Predictions of a model fitted to DFT for materials that may not exist:

Calculations on VB4O7 (space group Cmcm) with ML-DFT-HSE06 yield a predicted VBM–CBM gap of 4.26 eV.
Calculations on amorphous Si73La27 oxynitride with 22% N with ML-DFT-HSE06 (remark: a learned potential made the glass) yield a predicted gap with tail states of 4.61 eV.
With ML-r2SCAN+rVV10 with HSE06 band edges, we obtain for LaCuO2(01-12) deposited on CaF2(111), lattice match 2 a valence-band edge of LaCuO2 above that of CaF2 of 4.27 eV.
With ML-DFT-r2SCAN, we obtain for Hf2Zr2Mo4CN (space group P1) an elastic shear modulus of 101 GPa.
Calculations on RbBF4 (space group Pnma) with ML-DFT-r2SCAN yield a static dielectric constant of 4.82.
Calculations on Cs migration by the vacancy mechanism in Cs4TaNbSb2O12 (space group R3) (charge: 1, path: the easiest) with ML-r2SCAN on a learned potential's paths yield a barrier height for migration of 0.82 eV.
Calculations on Sc in the Ru matrix (T = 800 K) with ML-DFT-r2SCAN yield a ΔG_seg at grain boundaries of -0.54 eV.
Calculations on LaFeZr2Se4 (space group Cmcm) with ML-DFT-r2SCAN yield an intraband plasma frequency of 1.62 eV.
With ML-r2SCAN on a learned potential's paths, we obtain for Ni diffusion via vacancies in NiF2 (nickel fluoride) (space group P42/mnm) (ion charge: 2, path: the easiest) a barrier height for migration of 1.27 eV.
Calculations on Cs3Sc(AsO4)2 (space group P-3m1) with ML-DFT-r2SCAN yield a valence-band hole effective mass of 6.0 mₑ.
Calculations on the 6H-SiC(000-1)/NiGe interface with ML-DFT-r2SCAN yield an interfacial energy of 1.72 J m⁻².
With ML-r2SCAN+rVV10, we obtain for Pb(111)/KTaO3(110) (remark: this method failed a lab check) a work of separation W_sep of 0.39 J m⁻².
With ML-DFT-r2SCAN, we obtain for HfSc10SiSe8 (space group Cm) an intrinsic resistivity at 300 K of 62 micro-ohm cm.
Calculations on Re(0001)/NbSi2(11−21) with ML-r2SCAN+rVV10 (remark: this method failed a lab check) yield a work of separation W_sep of 4.62 J m⁻².
Calculations on Hg4Sb2S9 (space group P-1) with ML-DFT-r2SCAN yield a predicted VBM–CBM gap of 1.47 eV.
With ML-DFT-r2SCAN, we obtain for K3TiO3(NH2) (space group P-1) a high-frequency dielectric constant ε∞ of 2.69.
With ML-DFT-r2SCAN, we obtain for the Mg5HfRh6 (130) surface (space group Cmmm) a surface formation energy of 1.92 J m⁻².
Calculations on Mg incorporated on the La sublattice in KNaLaNbO5 (space group P4/nmm) with ML-r2SCAN with HSE06 band edges (remark: further charges may be stable) yield a (0/1-) level relative to the valence band maximum of 1.47 eV.
Calculations on TaW17MoS35 (space group Cm) with ML-r2SCAN+rVV10 yield an average linear thermal expansion coefficient at room temperature of 6.9 ×10⁻⁶ K⁻¹.
Calculations on O incorporated on the P sublattice in Mg2SnGeP4 (space group I-4) with ML-r2SCAN with HSE06 band edges (remark: further charges may be stable) yield a (1+/0) level relative to the valence band maximum of 0.76 eV.
With ML-r2SCAN with HSE06 band edges, we obtain for Cu incorporated on the Zr sublattice in orthorhombic lead zirconate (remark: further charges may be stable) a (0/1-) level relative to the valence band maximum of 0.83 eV.
With ML-DFT-r2SCAN, we obtain for CaLa4Mg2Pd7W (space group P-43m) a bulk modulus B0 of 80 GPa.
Calculations on HgCdAsBr (space group Pmma) with ML-DFT-HSE06 yield a predicted VBM–CBM gap of 2.06 eV.
Calculations on Al0.48Mg0.31Bi0.21Ox glass with ML-r2SCAN+rVV10 (remark: a learned potential made the glass) yield a formation energy relative to the pure elements of -2.73 eV/atom.
With ML-r2SCAN+rVV10, we obtain for the Ta6Sb2Mo6Pd2SeO (100) surface (space group C2/m) a work function Φ of 4.54 eV.
Calculations on ZnTaOx glass (Zn:Ta = 81:19) with ML-r2SCAN with HSE06's shift (remark: a learned potential made the glass; this method failed a lab check) yield a predicted Tauc gap of 3.33 eV.
With ML-r2SCAN+rVV10 with HSE06 band edges, we obtain for a film of Cu(111) on Zr3GeO8(101) (remark: this method failed a lab check) a φBn of 2.16 eV.
With ML-r2SCAN+rVV10, we obtain for amorphous Si23H36N18C23 at 2.713 g/cm³ (remark: a learned potential made the glass) an E of 237 GPa.
Calculations on β-AlGaO3/β-Al0.75Ga1.25O3 on β-Al1.25In0.25Ga0.5O3(−201) with an ML model of a dielectric-dependent hybrid with spin–orbit coupling (remark: this method failed a lab check) yield a valence-band edge of β-AlGaO3 above that of β-Al0.75Ga1.25O3 of -0.08 eV.
With ML-DFT-r2SCAN, we obtain for Si0.72Y0.16La0.12Ox glass (remark: a learned potential made the glass) a predicted gap with tail states of 4.59 eV.
With ML-r2SCAN+D3, we obtain for amorphous Ge42Sb9Se49 (remark: a learned potential made the glass) a predicted bandgap energy with band tails omitted of 1.39 eV.
With ML-HSE06 with spin–orbit coupling, we obtain for the junction between In0.4375Ga0.5625As and ZnSe0.125Te0.875 (substrate: InP(110)) (remark: this method failed a lab check) a conduction-band edge of ZnSe0.125Te0.875 above that of In0.4375Ga0.5625As of 1.27 eV.